ML estimates for known or invented materials (not calculations):

When Ti on Ta's site in AcTaO4 (space group Pnc2) is calculated with ML-r2SCAN with HSE06 band edges (remark: further charges may be stable), the E(0/1-) - E_VBM is 1.03 eV.